Estimates, from a fitted model

# ML-estimated volume modulus [GPa]; ML-estimated Debye θ [K]
tetragonal ZnTeO4 (I41md, No. 109): 170 467
BaTe6O13: 39 236
Li2Re2NiO6: 120 406
Cr0.98Fe0.02: 160 613
Al0.15Rh0.85: 240 463
B3Mo7: 310 579
Mg0.16Fe0.84O: 160 503
CoC2(SO)2: 21 258
ZrNi0.12Fe1.88: 140 424
AlAgH12C4: 12 281
La2Ce3Zn6As9: 69 269
Ta3Rh: 250 326
Sc2Ir3: 210 300
EuPd2.98Zr0.02B0.32: 130 224
Co2SiH2O5: 90 486
SmCu2Si2: 110 422
Ti0.65Al0.35: 110 489
La2PBr3: 34 198
Ga2(MnSi)3: 110 465
tetragonal Si2Pd5 (P41212, No. 92): 180 301
Gd2Ir2S7: 110 296
Co7C3: 240 476
Ca4Ga6O13: 100 432
NdSbPd2Se4S4: 41 221